{"formula": "SnSe(100) [Pnma] with a cubic Ca3BiN(110) overlayer", "xc": "ML-r²SCAN+rVV10 with HSE06 band edges", "VBO (film relative to the substrate) [eV]": 1.30}
{"formula": "cubic SrF2(110) with a monoclinic SrGa4O7(001) overlayer, coincidence cell 3", "xc": "ML-r²SCAN+rVV10 with HSE06 band edges", "VBO (film relative to the substrate) [eV]": 2.62}
{"formula": "mullite-type Bi2Al4O9(010) with a perovskite CaSnO3(100) overlayer", "xc": "ML-r²SCAN+rVV10 with HSE06 band edges", "VBO (film relative to the substrate) [eV]": -0.83}
{"formula": "trigonal SiO2(01-11) with a rhombohedral AlF3(01-12) overlayer", "xc": "ML-r²SCAN+rVV10 with HSE06 band edges", "VBO (film relative to the substrate) [eV]": -2.71}
{"formula": "tetragonal HfO2(100) with a pyrite-type RuTe2(110) overlayer, coincidence cell 2", "xc": "ML-r²SCAN+rVV10 with HSE06 band edges", "VBO (film relative to the substrate) [eV]": 2.43}
{"formula": "trigonal Si3N4(10-10) with a cubic GaN(110) overlayer", "xc": "ML-r²SCAN+rVV10 with HSE06 band edges", "VBO (film relative to the substrate) [eV]": -0.30}
{"formula": "cubic Ge(100) with a hexagonal WSe2(0001) overlayer, coincidence cell 4", "xc": "ML-r²SCAN+rVV10 with HSE06 band edges", "VBO (film relative to the substrate) [eV]": -0.76}
{"formula": "P63mc ZnO(10-10) on Cmce P(010)", "xc": "ML-r²SCAN+rVV10 with HSE06 band edges", "VBO (film relative to the substrate) [eV]": -2.12}
{"formula": "tetragonal BiOCl(001) with a trigonal SrSb2O6(10-12) overlayer", "xc": "ML-r²SCAN+rVV10 with HSE06 band edges", "VBO (film relative to the substrate) [eV]": -0.29}
{"formula": "hexagonal BN(0001) with a rhombohedral Ca2PI(0001) overlayer", "xc": "ML-r²SCAN+rVV10 with HSE06 band edges", "VBO (film relative to the substrate) [eV]": 1.10}
{"formula": "P63mc CdBr2(0001) [4H polytype] on R-3 MgTiO3(0001), fit 2", "xc": "ML-r²SCAN+rVV10 with HSE06 band edges", "VBO (film relative to the substrate) [eV]": -1.28}
{"formula": "Fm-3m RbCl(110) on R3m MoS2(0001)", "xc": "ML-r²SCAN+rVV10 with HSE06 band edges", "VBO (film relative to the substrate) [eV]": -1.49}
{"formula": "Pna21 BiInO3(100) on Cm AlGa3N4(010) [wurtzite (11-20)]", "xc": "ML-r²SCAN+rVV10 with HSE06 band edges", "VBO (film relative to the substrate) [eV]": -0.46}
{"formula": "tetragonal Cu2ZnGeSe4(001) with an α-NdB3O6(10-1) overlayer", "xc": "ML-r²SCAN+rVV10 with HSE06 band edges", "remark": "4f levels left out", "VBO (film relative to the substrate) [eV]": -3.32}
{"formula": "orthorhombic Ag2BaSnS4(001) with a tetragonal Cu2S(100) overlayer", "xc": "ML-r²SCAN+rVV10 with HSE06 band edges", "VBO (film relative to the substrate) [eV]": -0.21}
{"formula": "zinc-blende ZnTe(110) with a tetragonal HfO2(001) overlayer", "xc": "ML-r²SCAN+rVV10 with HSE06 band edges", "VBO (film relative to the substrate) [eV]": -3.65}